| formula | symmetry | functional | phonon free energy at 600 K [meV per atom] |
|---|---|---|---|
| Nb3Mg | Pm-3n | ML-r2SCAN | -149 |
| Ir16CrLa3 | P1 | ML-r2SCAN | -198 |
| GaAlTm2O6 | P-31c | ML-r2SCAN+U | -38 |
| Y2Se2O | R3m | ML-r2SCAN+rVV10 | -142 |